Properties predicted by machine learning for possibly hypothetical materials (not simulated directly):

a-H11N31O4Si54 (1.530 g/cc) was studied in ML-r²SCAN+rVV10 (remark: a learned potential made the glass), where its formation energy equals -0.48 eV per atom. a-B0.46Si0.33Al0.13W0.08O1.785 was studied in ML-r²SCAN+rVV10 (remark: a learned potential made the glass), where its formation energy equals -2.71 eV per atom. amorphous Ag61B27Y12 oxynitride with 47% N was studied in ML-r²SCAN+rVV10 (remark: a learned potential made the glass), where its formation energy equals -1.08 eV per atom. a-Sn0.5Zr0.38W0.12O2.12 was studied in ML-r²SCAN+rVV10 (remark: a learned potential made the glass), where its formation energy equals -2.51 eV per atom. a-Hf0.6Ba0.25Sr0.11Si0.04O1.64 was studied in ML-r²SCAN+rVV10 (remark: a learned potential made the glass), where its formation energy equals -3.57 eV per atom. Within ML-r²SCAN+rVV10, a-Ti0.71K0.11Ta0.09Zr0.09O1.88 (remark: a learned potential made the glass) is found to have a formation energy of -3.28 eV per atom. Within ML-r²SCAN+rVV10, a-Al0.36Mg0.26Hf0.21Si0.17O1.56 (remark: a learned potential made the glass) is found to have a formation energy of -3.24 eV per atom. Within ML-r²SCAN+rVV10, a-HfBiZrAlOxNy (Hf:Bi:Zr:Al = 44:26:20:10, O:N = 94:6) (remark: a learned potential made the glass) is found to have a formation energy of -3.01 eV per atom. a-Nb0.48Ge0.35Si0.17O2.24 was studied in ML-r²SCAN+rVV10 (remark: a learned potential made the glass), where its formation energy equals -2.48 eV per atom. amorphous Au52Ti48 oxide was studied in ML-r²SCAN+rVV10 (remark: a learned potential made the glass), where its formation energy equals -2.22 eV per atom. Within ML-r²SCAN+rVV10, a-Si0.34B0.3N0.27C0.09 (2.659 g/cc) (remark: a learned potential made the glass) is found to have a formation energy of -0.31 eV per atom. amorphous Ge65Au35 oxide was studied in ML-r²SCAN+rVV10 (remark: a learned potential made the glass), where its formation energy equals -1.47 eV per atom.